Surrogate-model predictions for known or invented materials (not simulated directly).

ML-r²SCAN+rVV10 predicts that Y8In3Ge3Sb3Te4P (space group R-3m) has an estimated band gap of 0.00 eV.
ML-r²SCAN+rVV10 with HSE06 band edges gives monolayer BiOCl on ZrSiSe (remark: this method failed a lab check) an electron barrier of 0.22 eV.
ML-r²SCAN predicts that crystalline W3Zr on an a-HfO2 substrate (remark: a learned potential made the glass) has a unrelaxed work of separation of 3.49 J/m².
an ML model of a learned potential gives melt-quenched amorphous Si32.5Sr4O52.7N10.8 a density of 2.65 g/cm³.
ML-r²SCAN+rVV10 predicts that Mg7Cd7Ag2SeS14 (space group R32) has a mean linear thermal expansion at 300 K of 5.7 ppm/K.
ML-r²SCAN predicts that LuYMgSnO6 (space group P2_1) (remark: without LO-TO splitting) has a highest zone-center phonon of 676 cm-1.
ML-r²SCAN+rVV10 gives Ac2Ge2Te (space group R-3m) a formation energy of -1.19 eV/atom.
ML-r²SCAN gives BiGaF6 (01-12) (space group R-3) (from the bulk band edges) an ionization potential of 8.88 eV.
ML-r²SCAN+U+rVV10 gives Cu5PtCl12 (space group C2/m) a hole mass of 7.7 m_e.
ML-r²SCAN gives the interchange of one Ni atom and one Rh atom in RhNi (space group Pm-3m) (charge: 0) an energy to exchange two nearby atoms of 0.10 eV.
ML-r²SCAN+rVV10 with HSE06 band edges gives monolayer PdSe2 on 1T-TaSe2 (remark: this method failed a lab check) an electron barrier of 1.29 eV.
ML-r²SCAN gives a neutral N vacancy in Y2CrN3 (space group Immm) (N-rich) a formation energy of 1.46 eV.
ML-r²SCAN+rVV10 predicts that bilayer Sb2Te2S (remark: this method failed a lab check) has a work of separation of 0.308 J/m².
ML-r²SCAN+rVV10 predicts that Ba3Ga4Ge4 (10-4) (space group P2/m) has a work function of 3.32 eV.
ML-r²SCAN predicts that melt-quenched amorphous La-Si-Mg-O (cation ratio La:Si:Mg = 47:47:6) (remark: a learned potential made the glass) has a formation energy of -3.35 eV/atom.
ML-r²SCAN+rVV10 with HSE06 band edges gives Ag(111) (Fm-3m) on a LaYO3(110) (Pnma) substrate (remark: this method failed a lab check) an electron barrier of 3.54 eV.
ML-PBEsol gives CsLiCa2Re2O10 (space group P4/nmm) a shear modulus of 17.7 GPa.
ML-r²SCAN+rVV10 with HSE06 band edges gives Ni3P(110) (I-4) on an AlGaN2(100) (Pmc2_1) [wurtzite (11-20)] substrate, fit 3 (remark: this method failed a lab check) an electron barrier of 2.15 eV.
ML-r²SCAN gives a Nb3Rh/Si(001) Schottky contact, with Hf segregation an interface energy of -0.08 J/m².
ML-r²SCAN gives ordered Ba0.75Sr0.25O (space group Pm-3m) (at a temperature of 300 K) an isotopically pure lattice thermal conductivity of 2.34 W/(m K).
ML-r²SCAN predicts that Y2RuIrMg (100) (space group Imm2) has a surface energy of 1.41 J/m2.
ML-r²SCAN predicts that LiAgO2 (space group P4_2/mmc) has a mean lattice thermal conductivity with one isotope of each element at 300 K by the Boltzmann equation in r2SCAN of 14.8 W/(m K).
ML-r²SCAN+rVV10 gives In(101) on N-ended MoN(11−20) (δ-MoN structure) (remark: this method failed a lab check) a work of separation of 0.84 J/m².
ML-r²SCAN predicts that Sb3Ti on an a-ZrO2 substrate, with 7 interfacial O atoms per nm² (remark: a learned potential made the glass; this method failed a lab check) has an effective work function of 4.55 eV.
ML-r²SCAN gives Sr24GeSi7O40 (100) (space group I-4m2) a surface energy of 1.05 J/m2.
ML-r²SCAN on a learned potential's paths predicts that migration of the oxygen vacancy in Sc(SeO3)(OH) (space group P-1) (ion charge: 1, path: the easiest) has a migration barrier of 0.58 eV.
ML-r²SCAN+rVV10 predicts that GaCrO2(OH)2 (space group R3m) has a bulk modulus of 142 GPa.
ML-r²SCAN+rVV10 with HSE06 band edges gives monolayer MoSSe (Se side down) on Ta2Se (remark: this method failed a lab check) an electron barrier of 0.41 eV.
ML-r²SCAN+rVV10 predicts that Sr3MgP2 (space group Pnma) has an estimated band gap of 0.00 eV.
ML-r²SCAN gives the neutral point defect Vac_{O} in K3DyV2O8 (space group P-6m2) (O-rich conditions) a formation energy of 5.42 eV.
ML-r²SCAN+rVV10 gives bilayer BiTe4I (remark: this method failed a lab check) a work of separation of 0.281 J/m².
ML-r²SCAN gives PaAl5 (space group P6/mmm) a resistivity at 300 K of 22.8 μΩ cm.